Rough figures, taken from calculations and perturbed at random

crystal; symmetry; system; theory; remark; migration barrier (in all three dimensions) [eV]
SiO2; P3221; C hopping via vacancies, α-quartz, on O's site, paired with a vacancy of O, charge 0, unpaired electrons: 2; approximate r2SCAN; The r2SCAN search in the smaller supercell gave a path whose top lies 0.2 eV above this path's highest saddle in that same cell; 4.78